Estimates, from a fitted model

ML-estimated static dielectric constant
HoO6PZr: 13
ZnTe0.81Se0.19: 10
Ba2Yb0.96Ho0.04NbCe0.018O6.036: 34
B3O10SmSr4: 11
BrMg2N [Pna21]: 12
CsGe4O2N2H3Te: 10
CuI2: 7.9
GdO8P2Rb3 [P21]: 9
Cr2GeS4: 20
C9NO3: 3.8
strontium niobium zinc oxide Sr3Nb2ZnO9: 46
Si2N1.5Nb0.5O: 10
Na2O2Sr: 11
cadmium europium niobium sulfide Cd2EuNbS6: 19
H5O8Se2Tb: 7.7
Zn0.03Co0.97H2O2: 10